Surrogate-model predictions for possibly hypothetical materials (not calculations).

Q: What does ML-r2SCAN with HSE06 band edges give for a substitutional Sn impurity at the Tl site in Tl$_7$AlAs$_8$ [F$\bar{4}$3m] (in the growth that favours it most) (remark: further charges may be stable)?
A: The defect formation energy of the 0 charge state for E$_F$ at the valence band edge is -0.09 eV.

Task: estimate the ML-r2SCAN with HSE06 band edges result for a substitutional Ca impurity at the Sr site in Sr$_2$VSb$_3$ [C2/c] (in the growth that favours it most) (remark: further charges may be stable).
Answer: defect formation energy of the 0 charge state for E$_F$ at the valence band edge 0.20 eV